Surrogate-model predictions

Calculations on cubic RuAl(110) on a L12 VRh3(110) substrate with surrogate r2SCAN+rVV10 yield a work of separation (WoS) of 4.48 J m-2.